Surrogate-model predictions for materials that may not exist

Task: estimate the ML-r²SCAN result for La3MgAl3Si2 (P-62m).
Answer: smallest intraband plasma frequency 1.81 eV

Task: estimate the ML-r²SCAN result for PtAg₃Au₁₂ (#83).
Answer: smallest intraband plasma frequency 6.72 eV

Q: What does ML-r²SCAN give for MnCr2MoPt4 (I4/mmm)?
A: The smallest intraband plasma frequency is 2.77 eV.

Task: estimate the ML-r²SCAN result for HgMoON (P4/mmm).
Answer: smallest intraband plasma frequency 2.33 eV

Task: estimate the ML-r²SCAN result for Cs₃CrS₄ (#160).
Answer: smallest intraband plasma frequency 0.34 eV

Task: estimate the ML-r²SCAN result for MgAl6Fe4Re8Pt5 (Cmcm).
Answer: smallest intraband plasma frequency 1.50 eV

Task: estimate the ML-r²SCAN result for ZrAl₄Pt₂Au₂ (#42).
Answer: smallest intraband plasma frequency 2.92 eV

Task: estimate the ML-r²SCAN result for FePd₁₅In₄ (#123).
Answer: smallest intraband plasma frequency 3.02 eV

Q: What does ML-r2SCAN+rVV10 give for Au₂Sn₄Se₇ (#12)?
A: The smallest intraband plasma frequency is 1.61 eV.

Q: What does ML-r²SCAN give for Ti₂NiAu₂ (#12)?
A: The smallest intraband plasma frequency is 2.09 eV.

Q: What does ML-r²SCAN give for Ca₂NbNi₃Ge₂Pd₂ (#99)?
A: The smallest intraband plasma frequency is 2.01 eV.

Task: estimate the ML-r²SCAN result for NiIn₃ (#44).
Answer: smallest intraband plasma frequency 5.62 eV

Task: estimate the ML-r²SCAN result for La₃Ni₂Ru₂B₄ (#164).
Answer: smallest intraband plasma frequency 2.01 eV

Task: estimate the ML-r²SCAN result for Zn₂Ni (#8).
Answer: smallest intraband plasma frequency 5.34 eV

Task: estimate the ML-r²SCAN result for PdCoAu (#12).
Answer: smallest intraband plasma frequency 5.00 eV

Q: What does ML-r²SCAN give for NbFe₂Ru (#123)?
A: The smallest intraband plasma frequency is 4.15 eV.